{"formula": "Si-La-O glass (cation ratio Si:La = 58:42)", "xc": "ML-HSE06", "remark": "a learned potential made the glass", "estimated band gap Eg including band-tail states [eV]": 5.78}
{"formula": "amorphous Mg35Si35Sr30 oxynitride with 32% N", "xc": "ML-r2SCAN", "remark": "a learned potential made the glass", "estimated band gap Eg including band-tail states [eV]": 2.66}
{"formula": "Si-Ti-Sc-O glass (cation ratio Si:Ti:Sc = 44:37:19)", "xc": "ML-r2SCAN", "remark": "a learned potential made the glass", "estimated band gap Eg including band-tail states [eV]": 3.18}
{"formula": "amorphous Ge30Sb17Se53", "xc": "ML-r2SCAN+D3", "remark": "a learned potential made the glass", "estimated energy gap excluding band tails [eV]": 1.41}
{"formula": "Mg28.8Si16.2O42.9N12.1 glass", "xc": "ML-HSE06", "remark": "a learned potential made the glass", "estimated band gap Eg including band-tail states [eV]": 4.03}
{"formula": "Al-Si-Mg-O glass (cation ratio Al:Si:Mg = 44:39:17)", "xc": "ML-HSE06", "remark": "a learned potential made the glass", "estimated band gap Eg including band-tail states [eV]": 5.42}
{"formula": "Ta-doped GeO2 glass (10 cation % Ta)", "xc": "ML-HSE06", "remark": "a learned potential made the glass", "estimated band gap Eg including band-tail states [eV]": 4.90}
{"formula": "silicon-tellurium glass (54 at.% Si and 46 at.% Te)", "xc": "ML-r2SCAN+D3", "remark": "a learned potential made the glass", "estimated energy gap excluding band tails [eV]": 1.31}
{"formula": "Si27.9Sr9.3Mg3.2O41.7N17.9 glass", "xc": "ML-HSE06", "remark": "a learned potential made the glass", "estimated band gap Eg including band-tail states [eV]": 4.34}
{"formula": "amorphous Al65Sb32Ti3 oxynitride with 37% N", "xc": "ML-r2SCAN", "remark": "a learned potential made the glass", "estimated band gap Eg including band-tail states [eV]": 2.25}
{"formula": "germanium-arsenic-selenium-sulfur glass (17 at.% Ge, 17 at.% As, 30 at.% Se and 36 at.% S)", "xc": "ML-r2SCAN+D3", "remark": "a learned potential made the glass", "estimated energy gap excluding band tails [eV]": 2.05}
{"formula": "amorphous Ta59Si28La13 oxynitride with 11% N", "xc": "ML-r2SCAN", "remark": "a learned potential made the glass", "estimated band gap Eg including band-tail states [eV]": 3.17}
{"formula": "Si18.5La18.1Y3.6O40N19.7 glass", "xc": "ML-r2SCAN", "remark": "a learned potential made the glass", "estimated band gap Eg including band-tail states [eV]": 3.14}
{"formula": "amorphous Al86Ta14 oxide", "xc": "ML-r2SCAN", "remark": "a learned potential made the glass", "estimated band gap Eg including band-tail states [eV]": 3.97}
{"formula": "gallium-germanium-sulfur glass (27 at.% Ga, 39 at.% Ge and 34 at.% S)", "xc": "ML-r2SCAN+D3", "remark": "a learned potential made the glass", "estimated energy gap excluding band tails [eV]": 1.60}
{"formula": "Al-Ge-O glass (cation ratio Al:Ge = 68:32)", "xc": "ML-r2SCAN", "remark": "a learned potential made the glass", "estimated band gap Eg including band-tail states [eV]": 3.78}
{"formula": "amorphous As14Si8Se78", "xc": "ML-HSE06", "remark": "a learned potential made the glass", "estimated energy gap excluding band tails [eV]": 2.30}
{"formula": "amorphous Sb65La35 oxide", "xc": "ML-r2SCAN", "remark": "a learned potential made the glass", "estimated band gap Eg including band-tail states [eV]": 2.99}
{"formula": "Mg-doped Al2O3 glass (7 cation % Mg)", "xc": "ML-HSE06", "remark": "a learned potential made the glass", "estimated band gap Eg including band-tail states [eV]": 5.12}
{"formula": "germanium-silicon-tellurium-selenium glass (34 at.% Ge, 10 at.% Si, 13 at.% Te and 43 at.% Se)", "xc": "ML-HSE06", "remark": "a learned potential made the glass", "estimated energy gap excluding band tails [eV]": 1.86}
{"formula": "Ta-Al-Si-Ti-O glass (cation ratio Ta:Al:Si:Ti = 43:23:19:15)", "xc": "ML-r2SCAN", "remark": "a learned potential made the glass", "estimated band gap Eg including band-tail states [eV]": 3.31}
{"formula": "amorphous As15Se72S13", "xc": "ML-HSE06", "remark": "a learned potential made the glass", "estimated energy gap excluding band tails [eV]": 2.24}
{"formula": "Sc-Y-Si-Al-O glass (cation ratio Sc:Y:Si:Al = 32:31:26:11)", "xc": "ML-r2SCAN", "remark": "a learned potential made the glass", "estimated band gap Eg including band-tail states [eV]": 4.37}
{"formula": "amorphous As31Te69", "xc": "ML-r2SCAN+D3", "remark": "a learned potential made the glass", "estimated energy gap excluding band tails [eV]": 0.93}
{"formula": "amorphous Ga59Y21Ta20 oxynitride with 25% N", "xc": "ML-HSE06", "remark": "a learned potential made the glass", "estimated band gap Eg including band-tail states [eV]": 3.75}
{"formula": "non-crystalline Si-In-Ta-O-N (cation ratio Si:In:Ta = 69:18:13, N/(N+O) = 0.33)", "xc": "ML-r2SCAN", "remark": "a learned potential made the glass", "estimated band gap Eg including band-tail states [eV]": 2.61}
{"formula": "gallium-germanium-sulfur glass (8 at.% Ga, 17 at.% Ge and 75 at.% S)", "xc": "ML-r2SCAN+D3", "remark": "a learned potential made the glass", "estimated energy gap excluding band tails [eV]": 2.10}
{"formula": "Si26.8Sr12.6O49.7N10.9 glass", "xc": "ML-HSE06", "remark": "a learned potential made the glass", "estimated band gap Eg including band-tail states [eV]": 4.46}
{"formula": "arsenic-sulfur glass (9 at.% As and 91 at.% S)", "xc": "ML-r2SCAN+D3", "remark": "a learned potential made the glass", "estimated energy gap excluding band tails [eV]": 2.42}
{"formula": "amorphous As19Si9Ge6S66", "xc": "ML-HSE06", "remark": "a learned potential made the glass", "estimated energy gap excluding band tails [eV]": 3.08}
{"formula": "amorphous Al57Si24Ta19 oxide", "xc": "ML-r2SCAN", "remark": "a learned potential made the glass", "estimated band gap Eg including band-tail states [eV]": 3.90}
{"formula": "amorphous Al67As33 oxide", "xc": "ML-HSE06", "remark": "a learned potential made the glass", "estimated band gap Eg including band-tail states [eV]": 4.87}